cubic ZrO2(111) on an orthorhombic MgSiN2(010) substrate was studied in ML-r2SCAN+rVV10 (remark: this method failed a lab check), where its work of separation equals 2.21 J/m².
Within ML-r2SCAN+rVV10, trigonal SiTe2(10-10) on a monoclinic La2Si2O7(001) substrate (remark: this method failed a lab check) is found to have a work of separation of 0.42 J/m².
Within ML-r2SCAN+rVV10, brownmillerite-type Ca2Al2O5(110) on a X1-La2SiO5(10-1) substrate (remark: this method failed a lab check) is found to have a work of separation of 1.55 J/m².
monoclinic Ni3Sn4(100) on an antiperovskite Ti3InN(100) substrate was studied in ML-r2SCAN+rVV10 (remark: this method failed a lab check), where its work of separation equals 3.32 J/m².